Estimated by a model fitted to DFT

At the ML-estimated r²SCAN+rVV10 level, Ca(001) on YB6(111) (calcium hexaboride structure) (remark: this method has passed no lab check, and failed one on pairs that react) shows a work of separation of 1.48 J/m².
According to ML-estimated r²SCAN+rVV10, I4/mmm Ba2ZnN2(101) on P2/c GdTaO4(010) has a work of separation of 0.45 J/m².
At the ML-estimated r²SCAN+rVV10 level, the Mg3Nb6O11(01-12) [P-3m1]/zinc orthostannate (001) [Imma] [spinel (100)] interface shows a work of separation of 2.08 J/m².
At the ML-estimated r²SCAN+rVV10 level, P42/mnm IrO2(101) on P63/m Nb3Se4(11-20) shows a work of separation of 1.49 J/m².
According to ML-estimated r²SCAN+rVV10, the niobium diselenide (0001) [P63/mmc]/CaAgAs(0001) [P-62m] interface (remark: this method failed a lab check: work of separation) has a work of separation of 0.92 J/m².
According to ML-estimated r²SCAN+rVV10, the interface between zirconium(0001) and zirconia(100) (polar orthorhombic hafnia structure) (remark: this method failed a lab check: a work of adhesion's change between two substrates) has a work of separation of 2.66 J/m².
According to ML-estimated r²SCAN+rVV10, the InGaSb2(100) [P-4m2] [zincblende (110)]/bismuth sulfide (100) [Pnma] interface has a work of separation of 0.33 J/m².
At the ML-estimated r²SCAN+rVV10 level, the molybdenum disilicide (101) [I4/mmm]/SrCaGe(101) [Pnma] interface (remark: this method failed a lab check: work of separation) shows a work of separation of 1.89 J/m².